Output of a DFT surrogate for real and hypothetical materials

According to ML-r2SCAN meta-GGA, MoWO₆ (R3̄c) has an electron band mass of 0.4 m_e. According to ML-r2SCAN meta-GGA, Sr6CdGe(BO3)6 (R-3) has an electron band mass of 0.6 m_e. At the ML-r2SCAN meta-GGA level, Zr₂Al₆Te₃O₂₁ (Pmn2₁) shows an electron band mass of 1.2 m_e. At the ML-r2SCAN meta-GGA level, BaGaF₅ (P2₁) shows an electron band mass of 0.6 m_e. At the ML-r2SCAN+rVV10, without spin-orbit coupling, over all directions level, Hf₄SnSe₉ (R3̄m) shows an electron band mass of 0.6 m_e. At the ML-r2SCAN+rVV10 level, RbLaSiTe₄ (P2₁/m) shows an electron band mass of 0.7 m_e. According to ML-r2SCAN+rVV10, without spin-orbit coupling, BaLaYTe2S2 (P-4m2) has an electron band mass of 0.4 m_e. At the ML-r2SCAN+rVV10 level, C₂H₆POFSCl₂ (P1̄) shows an electron band mass of 3 m_e. According to ML-r2SCAN meta-GGA, K₂Na₂ZrTiO₆ (Cc) has an electron band mass of 2.5 m_e. According to ML-r2SCAN+U, ZnCo3Cu3Ni2F18 (P-31c) has an electron band mass of 7 m_e. According to ML-r2SCAN meta-GGA, Cs₂Ba₂Ca₃H₈S₂ (I4/mmm) has an electron band mass of 0.7 m_e. At the ML-r2SCAN meta-GGA level, CaSc₂CdSb₂O₁₀ (Pmmn) shows an electron band mass of 0.4 m_e. According to ML-r2SCAN meta-GGA, KBi(SO4)2 (R-3) has an electron band mass of 1.4 m_e. At the ML-r2SCAN+rVV10 level, Rb₂SnAt₄ (Cmmm) shows an electron band mass of 0.4 m_e. According to ML-r2SCAN+rVV10, LaBiSe₃ (Cmcm) has an electron band mass of 0.4 m_e. At the ML-r2SCAN+rVV10 level, AgYS₂ (P4̄m2) shows an electron band mass of 0.4 m_e. According to ML-r2SCAN meta-GGA, Rb₂Ba(SeO₃)₂ (R3̄m) has an electron band mass of 1.9 m_e. At the ML-r2SCAN meta-GGA level, MgV₃O₈ (P2₁2₁2) shows an electron band mass of 6 m_e. According to ML-r2SCAN meta-GGA, Sc₂ZrN₂O₂ (I4/mmm) has an electron band mass of 0.4 m_e. According to ML-r2SCAN meta-GGA, CaCd2CrN4 (Pmn21) has an electron band mass of 1.8 m_e. According to ML-r2SCAN meta-GGA, BaTi4(PO4)6 (R-3) has an electron band mass of 22 m_e. According to ML-r2SCAN meta-GGA, Mg₂Ga₄SiGeO₁₂ (P1̄) has an electron band mass of 0.4 m_e. According to ML-r2SCAN meta-GGA, SrHgF₄ (C2/c) has an electron band mass of 0.6 m_e. According to ML-r2SCAN+rVV10, Cs₃AgPt₂(CN)₈·3H₂O (C2/c) has an electron band mass of 0.7 m_e.